Estimates, from a fitted model

For each compound: ML-estimated a lattice parameter [Å]; ML-estimated bulk modulus K [GPa]; ML-estimated formation enthalpy [eV per atom]
cubic Rh24Ga5 (I-43m, No. 217): 5.223, 240, -0.21
hexagonal ZrK2Si3Te9 (P6_3/m, No. 176): 10.63, 17.3, -0.62
Ge31Pd20 (I4/mcm): 5.755, 122, -0.37
tetragonal CuFe11HoH (I4/mmm, No. 139): 9.18, 133, -0.03
tetragonal Al10Sc11 (I4/mmm, No. 139): 3.425, 76, -0.51
tetragonal EuCoFSb (P4/nmm, No. 129): 4.086, 57, -1.78
cubic V2SnS7 (Pa-3, No. 205): 8.79, 27.4, -0.68
Ti0.96V0.2016Ni0.0084Cr1.83 (Fd-3m): 7.43, 180, -0.04
hexagonal Y3Ni12.96Rh0.04Ga2 (P6/mmm, No. 191): 4.981, 142, -0.42
YInNi2 (Fm-3m): 6.76, 101, -0.43
cubic Cs2Rb0.1K0.9TbCl6 (Fm-3m, No. 225): 11.37, 17.8, -2.49
cubic Ni3NO (Pm-3m, No. 221): 3.755, 191, -0.40
cubic ZnAl1.99Cr0.01S4 (Fd-3m, No. 227): 10.15, 94, -1.28
Sm2Si2.5Al0.69O3.5N3.31 (P-421m): 8.27, 156, -2.55
Nd2Ti3Ge4 (P41212): 6.49, 98, -0.82
LuIr5 (F-43m): 5.998, 257, -0.30
cubic InCu9 (Fm-3m, No. 225): 7.79, 129, -0.02
hexagonal CuCo3GaGd (P6/mmm, No. 191): 5.148, 126, -0.29
rhombohedral H5PdC3.8Ag0.2SO3F3 (R-3, No. 148): 10.89, 11.8, -0.81
Cu0.2Ag0.8 (Fm-3m): 4.442, 110, 0.04
Cd3N (Pm-3m): 4.290, 69, 0.23
TmBeRh4 (P6/mmm): 5.459, 192, -0.53
cubic Hf0.6Cr0.4Cu2In (Fm-3m, No. 225): 6.70, 118, -0.16
DyPd2As2 (I4/mmm): 4.142, 108, -0.88